| Compound | Space group | Functional | O adsorption energy (HSE06) [eV] |
|---|---|---|---|
| (100)-oriented HfNb5C4 surface | C2/m | an ML model of the study of adsorption in HSE06 (starting from r2SCAN's structures) | -3.13 |